# Estimates from a network trained on simulations for known or invented materials (not simulated directly)

Formula & Space group & Method & m$_e$* [mₑ] \\
\hline
MoTi$_3$Sm$_6$O$_{18}$ & P1 & ML-r²SCAN & 9.0 \\
MnZrO4 & P1 & ML-r²SCAN+U & 2.8 \\
Hf$_2$Y$_3$RbO$_9$ & P2$_1$ & ML-r²SCAN & 0.97 \\
BaRbCl$_3$ & P1 & ML-r²SCAN+rVV10 & 0.51 \\
CdSO₄·H₂O & P2₁/c & ML-r²SCAN & 0.51 \\
InLuO$_3$ & P6$_3$cm & ML-r²SCAN & 0.35 \\
MgZn2P3F21 & Cc & ML-r²SCAN & 0.70 \\
PuMg$_3$Na$_2$O$_6$ & C2/m & ML-r²SCAN & 16.3 \\
Cr$_2$CaTe$_3$Se & Fd-3m & ML-r²SCAN+rVV10 & 0.70 \\
C$_{30}$H$_{41}$KO$_6$Si & R3m & ML-r²SCAN+rVV10 & 9.0 \\
MoFe$_2$MgFrAt$_8$Br$_6$ & C2/m & ML-r²SCAN+U+rVV10 & 4.3 \\
NbLaBa$_2$O$_6$ & C2/m & ML-r²SCAN & 0.83 \\